Estimates, from a fitted model

Columns: ML-estimated modulus of compression [gigapascals]; ML-estimated formation enthalpy [eV per atom]; ML-estimated thermal conductivity [W/(cm K)]; ML-estimated atomic volume [Å³]; ML-estimated Debye temperature [kelvins]
LaNi1.9Cu0.1, 95, -0.32, 0.137, 17.0, 225
CaMg0.8Fe0.2SiO4, 112, -3.2, 0.0270, 12.3, 576
SRh, 165, -0.47, 0.150, 14.8, 405
Cu0.046Ag0.004As1.9Te2.9 (C2/m), 28.9, -0.04, 0.0107, 28, 177
Dy2MgMnO6 (R3), 171, -3.2, 0.0265, 11.1, 484
Zn0.91Mn0.09Te, 48.2, -0.58, 0.0421, 28, 212
NH4ZnBV2O8, 55, -1.7, 0.0156, 10.2, 429
MnHfTiNb, 136, -0.12, 0.155, 17.2, 283
Tl2FeC5SN6 (Cc), 22.0, 0.21, 0.0146, 17.7, 203
Nb2FeMg5B2, 100, -0.22, 0.153, 16.0, 445
La6W0.53Te0.47O12, 127, -3.4, 0.0222, 15.9, 379
infinite-layer BaCuO2, 91, -1.9, 0.0326, 15.7, 356
YZrIn2 (Cmcm), 76, -0.56, 0.227, 24, 273
B13O2, 235, -0.76, 0.90, 7.3, 1386
Sr3N2, 61, -0.70, 0.0241, 23, 292
SrMg(CO3)2, 83, -2.4, 0.0314, 11.3, 492
Mn3.63Sn0.37, 99, -0.04, 0.055, 13.6, 382
Hf3Si0.49Ge0.51C2, 188, -1.0, 0.220, 14.3, 437
Ba2MgFe2(CuO4)2, 93, -2.1, 0.0274, 13.6, 372
Ba3Sm6ZrAl6O23, 154, -3.6, 0.0235, 12.7, 507
CaS2 (I4/mmm), 62, -1.6, 0.0351, 21, 374
HoGa2BrO4, 106, -2.6, 0.0346, 14.5, 371
Co0.88Rh0.12, 192, -0.02, 1.05, 11.5, 429
NaLuTaAu, 76, -0.23, 0.174, 22, 192
YbTl2, 42.0, -0.38, 0.192, 28, 137
Sm2Pt2Se7 (Fd-3m), 73, -1.1, 0.0193, 23, 225
Mn4Ir2O (Fd-3m), 165, -0.68, 0.080, 13.1, 345
Cd3V2H2S5, 44.9, -0.65, 0.0162, 18.4, 238
SrPtO3, 152, -1.8, 0.054, 12.4, 356
MgB5O7F3 (Cmc21), 79, -2.9, 0.0477, 10.1, 641
MoC, 351, -0.19, 1.30, 10.3, 756
ScSbO4, 201, -2.7, 0.282, 11.5, 611